formula	space group	system	method	remark	result
BaRu2Bi2(01-11) slab	P-3m1, trigonal	-	ML-DFT (r2SCAN)	-	surface energy σ 0.43 J m⁻²
Bi3InSe6	R3m, rhombohedral	T/K = 300	ML-r²SCAN+rVV10	-	lattice thermal conductivity κ_pure of isotopically pure material 1.07 W/m-K
PdPtSn2	P21/m, monoclinic	-	ML-DFT (r2SCAN)	-	G-modulus 42.6 GPa
La12Al5Sn	Immm	-	ML-DFT (r2SCAN)	-	G-modulus 19.7 GPa
RuP2 (ruthenium diphosphide)	Pa-3, cubic	-	ML-DFT (r2SCAN)	-	conduction-band effective mass 0.63 m_e
amorphous Zr87Cu13 oxynitride with 27% N	-	-	ML-r²SCAN+rVV10	a learned potential made the glass	elastic modulus (E) 141 GPa
amorphous 77.3ZrO2–22.7Ga2O3 (mol%)	-	-	ML-r²SCAN with HSE06's shift	a learned potential made the glass; this method failed a lab check	predicted Tauc bandgap E_g 5.09 eV
Cd3Ti on amorphous SiO2	-	-	ML-DFT (r2SCAN)	a learned potential made the glass; this method failed a lab check	Φ_m,eff 3.72 eV
BaPbSe2(100) slab	Pa-3, cubic	-	ML-r²SCAN+rVV10	-	IP 4.65 eV
Cu2HgSiTe3S	Cm	P on S's site	ML-hybrid DFT (HSE06)	further charges may be stable	(0/-) acceptor level above the valence band 0.06 eV
CaSrCeSbO6(01-1) slab	P-1, triclinic	-	ML-r²SCAN+rVV10	-	surface energy σ 1.15 J m⁻²
Y5Fe12Au15	P4/mmm, tetragonal	-	ML-DFT (r2SCAN)	-	formation energy from the elements -0.31 eV atom⁻¹
CsVCl6(112) slab	I-4, tetragonal	-	ML-r²SCAN+rVV10	-	IP 7.50 eV
amorphous 39.9Bi2O3–55.1TiO2–5.1La2O3 (mol%)	-	-	ML-r²SCAN+rVV10	a learned potential made the glass	density ρ 7.08 g cm⁻³
NaPd5Be4	P4/mmm, tetragonal	-	ML-DFT (r2SCAN)	-	K_0 119 GPa
monolayer SnO contacted by HfN(100)	-	-	ML-r²SCAN+rVV10	-	work of adhesion W_adh for rigid separation 1.18 J m⁻²